RhSn on Si(111), with segregated Ga by ML-r²SCAN with HSE06 band edges (remark: this method failed a lab check) -> electron barrier 0.66 eV